| compound | space group | system | method | remark | result |
|---|---|---|---|---|---|
| CePu7O8F8 | P-1 | - | ML-r²SCAN and PBEsol+U | - | electronic permittivity 5.0 |
| CsTiO2S | P-1 | - | ML-r²SCAN+rVV10 | - | hole mass 2.9 m_e |
| Co2Ca2CP2 | C2/m | - | ML-r2SCAN | - | plasma frequency 2.9 eV |
| amorphous Sb8Se38S54 (at.%) | - | - | ML-r²SCAN with HSE06's shift | a learned potential made the glass; this method failed a lab check | estimated Tauc gap 1.7 eV |
| niobium pentoxide (111) with a ruthenium aluminide (110) overlayer | - | - | ML-r²SCAN+rVV10 with HSE06 band edges | - | electron barrier 0.6 eV |
| MoBi3In2Mn21O37 | Pmc21 | - | ML-r2SCAN | - | phonon-limited resistivity at 300 K 104 μΩ cm |
| In3Sr7Si2 | Cmmm | (010) surface | ML-PBEsol | - | surface energy 0.5 J/m2 |
| Mg3Mn4 | C2/m | (021) surface | ML-r2SCAN | - | work function 3.6 eV |
| Mg2V(HPO4)2(PO4)·H2O | C2/c | - | ML-HSE06 | - | estimated band gap 3.5 eV |
| ScMgCu2Cd2Ba2O5SSeF | P4/nmm | - | ML-HSE06+D3 | - | formation energy -2.2 eV/atom |
| ZrBaO3 | Pnma | Zr_Ba | ML-r²SCAN+rVV10 with HSE06 band edges | further charges may be stable | transition level above valence band (+1/0) 4.6 eV |
| CrMn2Te6 | P21/m | - | ML-HSE06 | - | estimated band gap 0.0 eV |